Surrogate-model predictions

crystal	method	remark	result
RbTmS$_{2}$ (10-14)/PtO$_{2}$ (010)	ML-predicted r2SCAN+rVV10	-	interface separation energy 1.55 J/m^2
wurtzite-type AlN (10−10)–Pd (111) interface	ML-predicted r2SCAN+rVV10	this method failed its lab check	work of interfacial separation per unit area 2.7 J/m^2
Rh (111)/PdCoO$_{2}$ (01-15)	ML-predicted r2SCAN+rVV10	-	interface separation energy 3 J/m^2
Sc$_{2}$O$_{2}$S (0001)/BAs (111)B	ML-predicted r2SCAN+rVV10	-	interface separation energy 1.29 J/m^2
MoN (10-11)/VB$_{2}$ (10-11)	ML-predicted r2SCAN+rVV10	-	interface separation energy 2.92 J/m^2
P42/mmc PtS(110) on P-3m1 BaMg2P2(0001)	ML-predicted r2SCAN+rVV10	-	interface separation energy 1.91 J/m^2
P6/mmm LaCu2(0001) on I4/mcm CuAl2(110)	ML-predicted r2SCAN+rVV10	-	interface separation energy 2.72 J/m^2
antifluorite-type Na$_{2}$O (110)–Ba (110) interface	ML-predicted r2SCAN+rVV10	this method failed a lab check: a work of adhesion's change between two substrates	work of interfacial separation per unit area 0.83 J/m^2
CuInSe$_{2}$ (110)/CaSe (100)	ML-predicted r2SCAN+rVV10	-	interface separation energy 0.33 J/m^2
Ta$_{2}$N (10-10)/FeNi$_{3}$ (110)	ML-predicted r2SCAN+rVV10	-	interface separation energy 4.21 J/m^2
tugarinovite-type WO$_{2}$ (111)–Cd (0001) interface	ML-predicted r2SCAN+rVV10	this method has passed no lab check, and failed one on pairs that react	work of interfacial separation per unit area 1.04 J/m^2
CrO$_{2}$ (100)/WN (0001)	ML-predicted r2SCAN+rVV10	-	interface separation energy 3.27 J/m^2
WSi$_{2}$ (101)/NaBr (100)	ML-predicted r2SCAN+rVV10	this method failed a lab check: work of separation	interface separation energy 0.37 J/m^2
P63/mmc PtSb(10-11) on Cmcm VB(010)	ML-predicted r2SCAN+rVV10	-	interface separation energy 3.9 J/m^2
In (001)/CdAs$_{2}$ (110)	ML-predicted r2SCAN+rVV10	this method failed a lab check: work of separation	interface separation energy 0.95 J/m^2
rhombohedral GeTe (11-20)/CuBSe$_{2}$ (110)	ML-predicted r2SCAN+rVV10	-	interface separation energy 0.35 J/m^2
PrB$_{6}$ (111)/Si (111)	ML-predicted r2SCAN+rVV10	this method failed a lab check: work of separation	interface separation energy 1.95 J/m^2
P6/mmm AlB2(0001) on Imma Zn2SnO4(101) [spinel (111)]	ML-predicted r2SCAN+rVV10	this method failed a lab check: work of separation	interface separation energy 1.88 J/m^2
HfTe$_{5}$ (010)/Zr$_{5}$Ge$_{3}$ (0001)	ML-predicted r2SCAN+rVV10	-	interface separation energy 1.86 J/m^2
fluorite-type NiSi$_{2}$ (111)–Al (001) interface	ML-predicted r2SCAN+rVV10	this method has passed no lab check, and failed one on pairs that react	work of interfacial separation per unit area 1.95 J/m^2
Fm-3m K2PdCl6(111) on Pnma YCuS2(001)	ML-predicted r2SCAN+rVV10	-	interface separation energy 0.31 J/m^2
TaS$_{2}$ (0001)/Mg$_{2}$GeO$_{4}$ (111)	ML-predicted r2SCAN+rVV10	this method failed a lab check: work of separation	interface separation energy 0.71 J/m^2
Pm-3m NbO(100) on Im-3m K(100)	ML-predicted r2SCAN+rVV10	-	interface separation energy 0.75 J/m^2
TaB (010)/Bi$_{4}$Se$_{3}$ (0001)	ML-predicted r2SCAN+rVV10	-	interface separation energy 2.69 J/m^2